Estimates, from a fitted model

For each compound: ML-estimated band gap [eV]; ML-estimated atomic volume Ω [Å³]; ML-estimated static dielectric constant; ML-estimated Vickers hardness [gigapascals]; ML-estimated high-frequency permittivity
Yb1.5Gd0.5S3 is 1.69 22.6 16.2 2.88 7.0
Li1.6Na0.4CdGeO4 is 4.10 12.17 8.2 4.26 3.10
V11BaO20 is 0.35 10.52 23.3 11.5 7.6
Ce2SiO4(CN2) is 3.22 13.98 11.7 7.7 3.59
CrGd4N2ClO4 is 2.22 14.90 17.1 8.6 5.1
PbIO2F is 2.96 17.38 19.4 1.92 4.59
PbIn2ZnS5 is 2.19 22.7 25.1 2.10 7.3
Rb2Te0.7S0.3Br6 is 2.03 34.1 8.6 0.74 4.33
Zn0.56Ga0.44P0.7S0.3 is 2.24 19.76 10.7 6.3 7.8
LiY4AuO8 is 2.82 13.13 14.8 8.7 4.19
Mn0.5Zn0.5SiN2 is 3.78 10.76 10.2 15.2 4.74
Ni2SSeO7 is 4.00 11.44 7.0 5.2 3.40
NbTiCeO6 is 2.31 12.79 38.4 7.7 4.78
V2BaSO8 is 1.94 13.32 9.7 4.61 3.48
Ba3CeAgSnS6 is 1.90 27.0 18.8 2.33 5.9
Cu0.01Bi1.18In0.82Se3 is 0.91 27.4 61 1.08 14.5